Sr4CaTiGeO9 (I4/mmm) / ML-r2SCAN, quasi-harmonic to first order / r²SCAN orientation-averaged coefficient of linear thermal expansion at 300 K: 11.4 10⁻⁶/K
Mo(110)/C40-structured VSi2(11−21) / ML-r2SCAN+rVV10 (remark: this method failed a lab check) / W_sep: 4.57 J/m^2
amorphous Ge0.8Ga0.2O1.9 on monolayer WS2 / ML-r2SCAN with hybrid band edges (remark: a learned potential made the glass; this method failed a lab check) / CBO (Ge0.8Ga0.2O1.9 relative to WS2): 0.11 eV
GdB2/SiGe(001) interface / ML-r2SCAN with HSE06 band edges (remark: this method failed a lab check; 4f levels left out) / Φ_Bn: 0.49 eV
Yb/diamond(001) interface / ML-r2SCAN with HSE06 band edges (remark: this method failed a lab check) / Φ_Bn: 4.45 eV
NiCo5S8 (F-43m) / ML-r2SCAN+rVV10 / heat of formation: -0.52 eV per atom
monolayer ZrSe2 on Au(111) / ML-r2SCAN+rVV10 with HSE06 band edges (remark: this method failed a lab check) / Φ_Bn: 0.26 eV
Ti3V3Cr3O17 (Cm) / ML-r2SCAN, with HSE06's ε∞ / static ε_r: 23.4
K3SbS2 (P321) / ML-HSE06 hybrid DFT / predicted band-gap energy: 2.04 eV
BaMg2Zr3Te15 (P-1) / ML-r2SCAN meta-GGA / heat of formation: -0.87 eV per atom
VCrCoSi (F-43m), (1 1 1) surface / ML-RPBE / ΔE_N (RPBE): -1.75 eV
HfSi2(010) [Cmcm] on Zr3N4(101) [Pnma] / ML-r2SCAN+rVV10 (remark: this method failed a lab check) / W_sep: 2.54 J/m^2
amorphous Si-Mg-O (cation ratio Si:Mg = 51:49) / ML-r2SCAN meta-GGA (remark: a learned potential made the glass) / E_form: -2.93 eV per atom
amorphous Nb-In-Ga-O (cation ratio Nb:In:Ga = 64:19:17) / ML-r2SCAN with HSE06's shift (remark: a learned potential made the glass; this method failed a lab check) / predicted Tauc bandgap E_g: 4.19 eV
In0.5625Al0.1875Ga0.25P/In0.1875Al0.3125Ga0.5As heterojunction, (001) orientation, at the in-plane lattice constant of GaAs / ML-HSE06 + spin-orbit coupling (remark: this method failed a lab check) / valence band offset ΔE_v (positive if lower in In0.1875Al0.3125Ga0.5As): -0.47 eV
ZrSiSn2O8 (I-4m2) / ML-HSE06 hybrid DFT / predicted band-gap energy: 4.37 eV